ML-DFT-PBEsol predicts that Y₃PON₄ [I4/mcm, #140] has a predicted bandgap of 1.64 eV.